- In31Sb29O (space group Cm): ML-r2SCAN meta-GGA density 5.67 g/cm³